Approximate values from a learned model for known or invented materials (not simulated directly).

Compound, Symmetry, Method, Result
SnPdHg, P-62m, ML-DFT-r2SCAN, volume-normalised absorption cross-section of a small spherical particle in water over 700–1350 nm 3.32 μm²/μm³
GeSb4Se8, F-43m, ML-r2SCAN+rVV10 and r2SCAN, electron Fröhlich coupling constant 0.52